These calculated values have been blurred a little, so none is exact.

Question: For C on N's site next to Y on Al's site in wurtzite AlN (P63mc), what is the E_bind (neutral pair from neutral constituents, > 0 is attractive) in approximate HSE06? Answer: about 0.6 eV.
The approximate HSE06 number for the dopant segregation energy (interface minus Ge bulk) of interstitial H at the Ge/Si₀.₂₅Ge₀.₇₅(001) interface (1.59×10¹⁴ cm⁻²) (remark: the alloy is an ordered stand-in) is -0.05 eV.
Applied to Ptᵢ diffusion in θ-aluminum(III) oxide (C2/m, charge state 0), approximate r2SCAN gives the upper-bound migration barrier for 2D percolation within the (2 0 1̄) plane as 3.02 eV.
Within approximate PBE0, the E(0/+) - E_VBM for the B-vacancy pair (B_N–V_N) in h-boron nitride (P6₃/mmc) comes to about 2.19 eV.
For a system consisting of tetragonal HgI₂ (001)/cubic RaF₂ (110), the approximate r2SCAN+rVV10 with HSE06 band edges ΔE_v (HgI₂ relative to RaF₂) is 3.3 eV.
The short answer is that the approximate r2SCAN (VASP, relaxed) ΔΦ_Bn for Ga for Si in the film (site 9, with 3 Ti, 3 Ge and 1 Si as neighbours) at a contact of amorphous Ti0.50(Si,Ge)0.50 on Si0.5Ge0.5, sample 7 is about -0.08 eV.
For the N-Ti pair (N_O–Ti_Hf) in hafnium(IV) oxide (Pca2₁), the approximate r2SCAN E_bind ((N_O-Ti_Hf)³⁻ formed from N_O⁻ + Ti_Hf²⁻, > 0 is attractive) is about -0.5 eV.
The short answer is that the approximate r2SCAN+rVV10 ideal work of separation (W_sep) for the rhombohedral Th₃N₄ (011̄5)/cubic LaAlO₃ (110) interface is 1.52 J/m².
For reference, the approximate HSE06 + spin-orbit coupling ΔE_c (Zn₀.₆₈₇₅Cd₀.₃₁₂₅S relative to Zn₀.₇₅Cd₀.₂₅S₀.₈₁₂₅Se₀.₁₈₇₅) for Zn0.75Cd0.25S0.8125Se0.1875/Zn0.6875Cd0.3125S on Zn0.6875Cd0.3125S(001) is -0.07 eV.
When the AlAs/In₀.₆₂₅Al₀.₃₇₅P heterojunction grown on GaAs(001) is treated with approximate HSE06 + spin-orbit coupling, the ΔE_c (In₀.₆₂₅Al₀.₃₇₅P relative to AlAs) is 0.15 eV.
The value we adopt for the approximate HSE06 max. E_TS over solute jumps of Cd-vacancy-assisted migration of Cd-site Cu in cadmium(II) telluride (charge state -3) (remark: The guest and the vacancy have formal charges of one sign, so they may repel, and be kept together only by the definition) is about 1.17 eV.
